* monoclinic Ru4B3 (No. 15): ML-r²SCAN smallest eigenvalue of the unscreened plasma frequency tensor 2.66 eV
* LaPdNiIn (F-43m): ML-r²SCAN DOS(EF) (with SOC) 0.607 per eV per atom